Surrogate-model predictions

crystal; functional; remark; result
cubic cobalt aluminide (110) grown on B20 PdGa(111); estimated r²SCAN+rVV10; -; ideal work of separation (W_sep) 3.16 J/m²
rock-salt gadolinium antimonide (100) grown on hexagonal Ru₂B₃(101̄2); estimated r²SCAN+rVV10; -; ideal work of separation (W_sep) 2.79 J/m²
RuAl(110) on TaN-ended Ta2N(11−21) (ε-Fe2N structure); estimated r²SCAN+rVV10; this method has passed no lab check, and failed one on pairs that react; separation work 4.36 J/m²
L21 Co₂FeAl(100) grown on hexagonal vanadium phosphide (101̄0); estimated r²SCAN+rVV10; -; ideal work of separation (W_sep) 4.01 J/m²